Values estimated by a neural network (not simulated directly)

With ML-r2SCAN, we obtain for C16H17NO4S2 (space group P-1) a static k value of 3.95.

With ML-r²SCAN+rVV10, we obtain for Mo3Ga(100) with an InSb(110) overlayer (remark: this method failed a lab check) an interfacial work of separation of 2.26 J/m^2.

With ML-r²SCAN+rVV10, we obtain for CsKMg2H2F4 (space group I4/mmm) a CBM effective mass of 0.79 m_e.

With ML-r²SCAN+rVV10, we obtain for Ca4Y4Co3Sb4Au (space group P2_1/c) (remark: without LO-TO splitting) a maximum zone-center phonon frequency (no LO-TO splitting) of 257 cm⁻¹.

Calculations on F-43m BeSe(110) on Pm-3m BaSnO3(100) with ML-r²SCAN+rVV10 with HSE06 band edges yield a band offset VBM(BeSe) − VBM(BaSnO3) of 1.71 eV.

With an ML model of the study of adsorption in HSE06+D4 (starting from r²SCAN's structures), we obtain for the (0001) face of ScAu (space group P6_3/mmc) a chlorine adsorption energy E_ads at the HSE06-D4 level of -2.85 eV.

With ML-r²SCAN+rVV10, we obtain for the TaN(001) (rock salt structure)/Pd(111) interface (remark: this method failed a lab check) an interfacial work of separation of 3.77 J/m^2.

Calculations on V4TeH4Se4O3 (space group P-1) with ML-r²SCAN+rVV10 yield a CBM effective mass of 3.8 m_e.

Calculations on Y2O(CN2)2 (space group C2/c) (at 300 K) with ML-r2SCAN yield a lattice thermal conductivity κ_pure of isotopically pure material of 5.0 W/mK.

With ML-r²SCAN+rVV10, we obtain for Au2RuF8 (space group P-1) a predicted bandgap energy of 0.07 eV.

Calculations on Cl replacing O (Cl_O) in β-Lu2Si2O7 with ML-HSE06 (remark: further charges may be stable) yield a trap level E_t − E_v (0/+1) of 5.58 eV.

With ML-DD-RSH-CAM, we obtain for an As monovacancy (V_As) in BeGeAs2 (space group I-42d) (remark: further charges may be stable) a trap level E_t − E_v (0/+1) of 0.24 eV.

With ML-r²SCAN on a learned potential's paths, we obtain for Zn interstitial migration in ZnGeO3 (space group C2/c) (ion charge: 2, path: the easiest) a migration barrier E_m of 0.69 eV.

With ML-r2SCAN, we obtain for Rh3Zn4 (space group I4/mmm) a B_0 of 172 GPa.

Calculations on a neutral V vacancy in TiVN2 (space group P2/c) (V-rich) with ML-r2SCAN yield a formation enthalpy of 2.08 eV.

With ML-r2SCAN, we obtain for Y3ZnSn3Ir3Pt2 (space group Amm2) a B_0 of 139 GPa.

With ML-r2SCAN, we obtain for LaY3Ga (space group Imma) an unscreened plasma frequency of 2.07 eV.

With ML-r2SCAN, we obtain for Ti3VAl2C2 (space group P3m1) a formation energy from the elements of -0.73 eV/atom.

Calculations on LiBeN (space group P2_1/c) with ML-r2SCAN yield an average linear thermal expansion coefficient at 300 K of 12.8 ×10⁻⁶ K⁻¹.

With ML-r²SCAN+rVV10 with HSE06 band edges, we obtain for P42/mnm RuO2(101) on Pm-3m KMgF3(100) (remark: this method failed a lab check) a barrier height Φ_Bn of 4.73 eV.

Calculations on Mo on As's site in ZnAs2 (space group P43212) (in the growth that favours it most) with ML-r²SCAN with HSE06 band edges (remark: further charges may be stable) yield a formation energy for E_F in the middle of the band gap of 3.85 eV.

With ML-r2SCAN, we obtain for glassy Zr0.68Nb0.32O2.16 (remark: a learned potential made the glass) a static relative permittivity ε_r of 23.9.

With an ML model of a dielectric-dependent hybrid with spin–orbit coupling, we obtain for the β-Ga0.5Al1.5O3/β-AlGa0.75In0.25O3 heterojunction, coherently strained to (−201)-oriented β-Al0.5Ga1.5O3 (remark: this method failed a lab check) a band offset VBM(β-Al1.5Ga0.5O3) − VBM(β-AlIn0.25Ga0.75O3) of -0.37 eV.

Calculations on Zr6PtSb2 (space group P-62m) with ML-r2SCAN yield a shear elastic modulus of 66 GPa.